1. CaNb2O6 (Pnma): ML-HSE06 static dielectric constant 43.6
2. NbAsO4 (P21/c): ML-r2SCAN+U, with HSE06's ε∞ static dielectric constant 25.2
3. Ba2Ni2O40PbV14 (R-3): ML-r²SCAN static dielectric constant 16.1
4. F5H9N3Ta (P2_1/c): ML-r2SCAN and r2SCAN+rVV10 static dielectric constant 5.23
5. Cl2CsF12Rb4Tl (Pmm2): ML-r²SCAN static dielectric constant 6.51
6. Pr3Y15Ho2O30 (C2): ML-r²SCAN static dielectric constant 13.1
7. BeLi2Se7Si4Te3 (P-4): ML-r2SCAN and r2SCAN+rVV10 static dielectric constant 7.6
8. Cu(AsH6)H (Imma): ML-r2SCAN and HSE06 static dielectric constant 5.68